Estimates, from a fitted model

Table. ML-estimated bulk modulus B [GPa].
Cl3KRu2O6 20
Ba0.06Cu1.94CrSbO6 (P2_1/c, #14) 170
NiSnTe 80
BiSiS3 35
Er5(SnSb)2 67
ScIn2 70
Bi0.89Sb0.11 34
Zn2OSe (P63mc) 90
Eu2S3 80
Fe2.8665Cu0.0585Ca0.081Mg0.069Al1.9Si3O12 180
Li24Si136 (Fd-3m, #227) 80
Ba0.1La0.9FeO2.833 160
I2O7 28
Ir0.27Os0.73 390
CsZnCl3 14
Cs5Al2.95Ga0.05S7 20
Hf2GeC 190
Ca5P3O12.3F0.65H0.35 90
Sr8Fe3H9I12O11 30
EuSeO4 76
La0.96Gd0.04TmO3 150
CsPb2I5 11
MnCN3 76
PdCO4 32
YbVTe4 36
BaTi0.45Si1.55O5 (C2/c, #15) 90
NaH0.9F0.1 24
NbS2F 30
ZrW8 280
ZrRu4Sn6 150
MnAsS 54
Al2Pt2O7 250